Eu(CO3)F in C2 / ML-DFT (r2SCAN) / effective mass of holes 5.7 m_0